Machine-learning estimates, not calculations

estimated HSE06 predicts that interstitial Fe next to interstitial Ni in HfO2 [Pca21] has a binding energy (positive if they attract) (between neutral defects) of 0.46 eV.